{"formula": "R-3m TlBiS2(0001) on R-3m RbLaSe2(0001)", "xc": "ML-r2SCAN+rVV10 with HSE06 band edges", "ΔE_v (film relative to the substrate) [eV]": 1.03}
{"formula": "La2MnSbO7", "sg": "Imma, No. 74", "xc": "ML-r2SCAN+U", "estimated E_g [eV]": 0.34}
{"formula": "KVF6", "sg": "P42/mcm", "case": "(102) surface, from the bulk band edges", "xc": "ML-DFT-HSE06", "VBM depth below vacuum [eV]": 10.98}
{"formula": "NbGa4Sn(001) surface", "sg": "P21, No. 4", "xc": "ML-DFT-r2SCAN", "surface energy per unit area [J/m²]": 0.95}
{"formula": "amorphous Ta58Sb42 oxynitride with 39% N", "xc": "ML-DFT-HSE06", "remark": "a learned potential made the glass", "estimated E_g (with band tails) [eV]": 2.87}
{"formula": "orthorhombic SrSnO3(010)/orthorhombic SnS(100) heterojunction", "xc": "ML-r2SCAN+rVV10 with HSE06 band edges", "ΔE_v (film relative to the substrate) [eV]": -2.66}
{"formula": "Si2As2S5", "sg": "P-3m1, No. 164", "xc": "ML-r2SCAN+rVV10", "formation energy from the elements [eV atom⁻¹]": -0.27}
{"formula": "C13H10BrNO2", "sg": "P-1", "case": "interstitial Li", "xc": "an ML model of the study of a defect (r2SCAN, against HSE06's band edges, with one trapped carrier's self-interaction removed)", "remark": "further charges may be stable", "defect formation energy at mid-gap under the most favorable growth conditions [eV]": 1.02}
{"formula": "Cs2PtC2", "sg": "P-3m1", "case": "(10-10) surface", "xc": "ML-r2SCAN+rVV10", "VBM depth below vacuum [eV]": 1.53}
{"formula": "crystalline Ni3Tl on amorphous ZrO2", "xc": "ML-DFT-r2SCAN", "remark": "a learned potential made the glass", "work of separation with slabs frozen at the interface geometry [J/m²]": 0.87}
{"formula": "BaCu2PSe4", "sg": "I222, No. 23", "xc": "ML-r2SCAN+rVV10", "modulus of elasticity in shear [GPa]": 14.6}
{"formula": "Ge/Zn0.8125Mg0.1875Se on GaAs(001)", "xc": "ML-HSE06 with spin–orbit coupling", "remark": "this method failed a lab check", "ΔE_v (first layer relative to the second layer) [eV]": 1.64}